At the ML-r²SCAN+rVV10 level, TiAl(101) on top of CaCO3(10−14) (remark: this method failed a lab check) shows an ideal work of separation (W_sep) of 0.80 J/m^2.
At the ML-LDA level, Y4ScIn3 (space group R-3m, rhombohedral) shows a bulk modulus B0 of 64 GPa.
According to an ML model of a learned potential, non-crystalline Al0.54Si0.31La0.09Mg0.06O1.625 has a density (d) of 3.06 g/cm³.
According to ML-r2SCAN, a Ti2ZrN3(10-10) slab (space group P-3m1, trigonal) has a work function φ of 3.51 eV.
According to ML-r2SCAN, an isolated Cu solute atom in zinc (Zn) (space group Fd-3m, cubic) has a solution enthalpy referenced to the pure solute element of 0.10 eV.
At the ML-r2SCAN level, Ba42VGa15Rh9 (space group Fmm2, orthorhombic) shows a predicted electronic band gap of 0.00 eV.
At the ML-r²SCAN+rVV10 level, Li2H12N5O5 (space group P1) shows a shear modulus μ of 9.3 GPa.
According to ML-r²SCAN+U, a LaNbVO6(20-1) slab (space group C2, monoclinic) has a surface energy per unit area of 0.82 J/m^2.
At the ML-r²SCAN+rVV10 level, an orthorhombic BaPd(010)/cubic InP(111)A stack, coincidence cell 3 (remark: this method failed a lab check) shows a separation work of 1.29 J/m^2.
At the ML-r²SCAN+rVV10 with HSE06 band edges level, tetragonal Ti5Si4(001) deposited on cubic CdSe(110) (remark: this method failed a lab check) shows an electron barrier height of -0.18 eV.
At the ML-r2SCAN level, Os2ZnB3 (space group P-3) shows a formation energy of -0.12 eV per atom.
At the ML-r2SCAN level, Sb solute in W at 550 K shows a Gibbs free energy of grain boundary segregation of -1.84 eV.